Values estimated by a neural network for materials that may not exist.

When Bi8SSb5 [I-4] is calculated with ML-r2SCAN+rVV10, the lowest plasma frequency is 2.41 eV.
We ran ML-DFT-r2SCAN on Ca3Pd2Au [P21/m] and found that its lowest plasma frequency is 3.19 eV.
We ran ML-DFT-r2SCAN on BaMg11Pd [C2/m] and found that its lowest plasma frequency is 3.81 eV.
When AuLa3Pt [C2/m] is calculated with ML-DFT-r2SCAN, the lowest plasma frequency is 2.04 eV.
We ran ML-DFT-r2SCAN on GaNi2PtSc4 [R-3m] and found that its lowest plasma frequency is 3.78 eV.
When ordered In0.2Al0.8 [I4/mmm] is calculated with ML-DFT-r2SCAN, the lowest plasma frequency is 8.57 eV.
When MgPt2Sr4 [Cc] is calculated with ML-DFT-r2SCAN, the lowest plasma frequency is 1.72 eV.
When La2Ni3O14Sb3 [C2/m] is calculated with ML-DFT-r2SCAN, the lowest plasma frequency is 0.41 eV.
We ran ML-r2SCAN+rVV10 on Ca6Se2As [C2/m] and found that its lowest plasma frequency is 1.01 eV.
When AsHfRuSe [P4/nmm] is calculated with ML-DFT-r2SCAN, the lowest plasma frequency is 1.57 eV.
When MgPdV2 [P4/mmm] is calculated with ML-DFT-r2SCAN, the lowest plasma frequency is 2.64 eV.
When AlMn5Pt6 [Immm] is calculated with ML-DFT-r2SCAN, the lowest plasma frequency is 2.61 eV.
We ran ML-DFT-r2SCAN on As4Nb2Sb2Si3Ti [P2_1/m] and found that its lowest plasma frequency is 1.38 eV.
When Ni3Rh2Pt6 [P-1] is calculated with ML-DFT-r2SCAN, the lowest plasma frequency is 3.95 eV.
We ran ML-DFT-r2SCAN on Ca2In3Ge2Au4 [Cmmm] and found that its lowest plasma frequency is 4.19 eV.
When Ag2Cu3In2 [P-6m2] is calculated with ML-DFT-r2SCAN, the lowest plasma frequency is 7.07 eV.